Estimates for ideal, clean interfaces

orthorhombic TaNi3 (010) deposited on cubic Li3Sb (110) was studied in estimated r²SCAN+rVV10 (remark: this method failed a lab check: work of separation), where its work of separation equals 2.39 J/m².

tetragonal MnAl (201) deposited on cubic Al (111) was studied in estimated r²SCAN+rVV10, where its work of separation equals 2.85 J/m².

Within estimated r²SCAN+rVV10, tetragonal Ba2ZrO4 (110) deposited on cubic PbSe (110) is found to have a work of separation of 0.76 J/m².

Within estimated r²SCAN+rVV10, P4/mmm FeNi(101) on P6/mmm TiB2(10-11) is found to have a work of separation of 4.5 J/m².

Im-3m Nb(110) on I41md TaAs(001) was studied in estimated r²SCAN+rVV10, where its work of separation equals 4.93 J/m².

Within estimated r²SCAN+rVV10, cubic TiRu (110) deposited on cubic SnF3 (110) (remark: this method failed a lab check: work of separation) is found to have a work of separation of 2.55 J/m².

cubic Co (100) deposited on cubic KMgH3 (110) was studied in estimated r²SCAN+rVV10 (remark: this method failed a lab check: work of separation), where its work of separation equals 1.56 J/m².

hexagonal Tl (0001) deposited on tetragonal Pr2O2Te (101) was studied in estimated r²SCAN+rVV10 (remark: this method failed a lab check: work of separation), where its work of separation equals 0.64 J/m².

Within estimated r²SCAN+rVV10, Pm-3m VIr3(111) on R-3m NiCl2(0001) (remark: this method failed a lab check: work of separation) is found to have a work of separation of 0.36 J/m².

Within estimated r²SCAN+rVV10, a Ga (010) coating on TaN-terminated TaN (11−21) (ε-TaN structure) (remark: this method has passed no lab check, and failed one on pairs that react) is found to have a work of separation of 2.3 J/m².

Within estimated r²SCAN+rVV10, a Hf (0001) coating on ZnF2 (100) (rutile structure) (remark: this method has passed no lab check, and failed one on pairs that react) is found to have a work of separation of 2.91 J/m².

Within estimated r²SCAN+rVV10, cubic V3Si (100) deposited on monoclinic Ag2SiS3 (001) (remark: this method failed a lab check: work of separation) is found to have a work of separation of 2.37 J/m².